Ag<sub>3</sub>AlZn<sub>7</sub> (P3m1)
functional: ML-r²SCAN
room-temperature resistivity: 10.7 μΩ-cm

SrAu<sub>2</sub>O<sub>4</sub>(110)/ZnSiAs<sub>2</sub>(110) stack
functional: ML-r²SCAN+rVV10 with HSE06 band edges
band offset VBM(SrAu<sub>2</sub>O<sub>4</sub>) − VBM(ZnSiAs<sub>2</sub>): -1.61 eV